| Formula | Symmetry | Theory | Total (electronic + ionic) dielectric constant |
|---|---|---|---|
| Cu2Ni5Mo5O18 | Cmme | ML-HSE06 | 10.3 |
| RuNiF<sub>6</sub> | R-3 | ML-r2SCAN+U and HSE06 | 5.25 |
| RhFeO<sub>3</sub> | C222<sub>1</sub> | ML-r2SCAN | 20.5 |
| NbMg<sub>2</sub>YO<sub>6</sub> | Pc | ML-r2SCAN | 23.5 |